Machine-learning estimates for materials that may not exist (not simulated directly)

ML-DFT-r2SCAN predicts that Na₂MgGeO₄ (space group I-4, No. 82) has a hole mass of 6.6 m_e. ML-r2SCAN+U predicts that K₂VN₄I₂ (space group C2/m, No. 12) has a hole mass of 2.63 m_e. ML-r2SCAN+rVV10 predicts that C₅H₇Sr₃O₃ (space group P2₁/c, No. 14) has a hole mass of 6.8 m_e. ML-DFT-r2SCAN predicts that KUSrS₃ (space group Cmcm, No. 63) has a hole mass of 3.3 m_e.